Properties predicted by machine learning for known or invented materials

With ML-r2SCAN, we obtain for monoclinic Mo3 Nb1 W1 (C2/m, monoclinic) a formation energy of -0.05 eV per atom.

Calculations on the (102) surface of MgCdZn2S4 (I-42m) (from the bulk band edges) with ML-r2SCAN yield an ionization energy of 6.43 eV.

With ML-r²SCAN+rVV10, we obtain for a R-3c IrF3(0001)/Fm-3m Cu(111) junction (remark: this method failed a lab check) a work of separation of 2.26 J/m².

With ML-r²SCAN with HSE06 band edges, we obtain for Ti4P3 on ZnO(0001) (remark: this method failed a lab check) an electron barrier of -0.80 eV.

With ML-r2SCAN, we obtain for monoclinic Ca2 Rh1 Si1 (P2_1/m, monoclinic) a plasma frequency of 3.46 eV.

With ML-HSE06, we obtain for rhombohedral F12 N4 O4 Ru3 Te1 (R3, rhombohedral) an electronic permittivity of 3.16.

Calculations on 29Al2O3·40MgO·31SiO2 glass with an ML model of a learned potential yield a density of 2.72 g/cm³.

With ML-r2SCAN, we obtain for the Te–Au antisite pair in trigonal Au1 Cu2 Ta1 Te4 (P-3m1, trigonal) (charge: 0) an energy to exchange two nearby atoms of 2.06 eV.

Calculations on O vacancy in Bi2O2(SO3) (P-1) with ML-DD-RSH-CAM (remark: further charges may be stable) yield a transition level above valence band (0/-1) of 3.56 eV.

Calculations on tetragonal Al5 Ir4 O18 (I-42m, tetragonal) with ML-r2SCAN yield a bulk modulus of 233 GPa.

With ML-r²SCAN+rVV10, we obtain for the Al-terminated Ti2AlC(0001)/In(101) interface (remark: this method failed a lab check) a work of separation of 1.49 J/m².

With ML-r²SCAN+rVV10 with HSE06 band edges, we obtain for R-3m LaSb5O12(10-14) covered by R-3c LaAlO3(01-12) a valence offset (film less substrate) of 1.15 eV.